{"formula": "amorphous 72.4Ta2O5-22.4TeO2-5.2GeO2 (mol%)", "xc": "ML-r²SCAN with HSE06's shift", "remark": "a learned potential made the glass; this method failed a lab check", "predicted Tauc gap [eV]": 4.5}
{"formula": "amorphous La0.55P0.45O0.895N0.703", "xc": "ML-r²SCAN with HSE06's shift", "remark": "a learned potential made the glass; this method failed a lab check", "predicted Tauc gap [eV]": 4.0}
{"formula": "amorphous Zr63Nb19Hf18 oxide", "xc": "ML-r²SCAN with HSE06's shift", "remark": "a learned potential made the glass; this method failed a lab check", "predicted Tauc gap [eV]": 4.5}
{"formula": "amorphous Ge28Si46Se26", "xc": "ML-r²SCAN with HSE06's shift", "remark": "a learned potential made the glass; this method failed a lab check", "predicted Tauc gap [eV]": 1.1}